Surrogate-model predictions for materials that may not exist (not first-principles results):

According to ML-r²SCAN and r²SCAN+rVV10, Zn2Si2S6 (Pna21) has an optical permittivity ε_opt of 5.11.